Surrogate-model predictions

[ML-predicted r2SCAN+rVV10] monoclinic NbSb2(20-1) deposited on orthorhombic ZnSiN2(010) (remark: this method failed a lab check: work of separation): work of separation = 1 J/m²